ML-r²SCAN gives Y3PtAl [C2/m] a predicted energy band gap of 0.0 eV.
ML-r²SCAN gives Mg4Ga3Al [I4/mcm] a predicted energy band gap of 0.0 eV.
ML-r2SCAN+rVV10 predicts that monoclinic Ba3Y2Ta2PtSe13 [P2/m, monoclinic] has a predicted energy band gap of 0.3 eV.
ML-r²SCAN gives V2NiRh5 [P4/mmm] a predicted energy band gap of 0.0 eV.
ML-r2SCAN+U predicts that triclinic MgCoCl4·8H2O [P-1, triclinic] has a predicted energy band gap of 3.8 eV.
ML-r2SCAN+rVV10 predicts that triclinic PF3·2HF [P1, triclinic] has a predicted energy band gap of 6.4 eV.
ML-r²SCAN predicts that hexagonal NaHg2O2Cl [P6222, hexagonal] has a predicted energy band gap of 2.1 eV.
ML-r2SCAN+rVV10 gives cubic Ni3Te2S2 [I213, cubic] a predicted energy band gap of 0.0 eV.
ML-r²SCAN gives orthorhombic ScReSi [Pnma, orthorhombic] a predicted energy band gap of 0.0 eV.
ML-r²SCAN gives hexagonal Co2RhPt [P63/mmc, hexagonal] a predicted energy band gap of 0.0 eV.
ML-r²SCAN gives Eu3Be6Cd10O16 [Pm-3m] a predicted energy band gap of 0.0 eV.
ML-r²SCAN gives cubic Mn4Fe2Sn3W3 [F-43m, cubic] a predicted energy band gap of 0.0 eV.
ML-r²SCAN predicts that Ca2IrZn7 [P-4m2] has a predicted energy band gap of 0.0 eV.
ML-r²SCAN gives Na3Co10Sb14As2 [R32] a predicted energy band gap of 0.0 eV.
ML-r2SCAN+rVV10 predicts that monoclinic TcMoS4O16 [C2/c, monoclinic] has a predicted energy band gap of 1.2 eV.
ML-r²SCAN predicts that Ta7Re3Au [Immm] has a predicted energy band gap of 0.0 eV.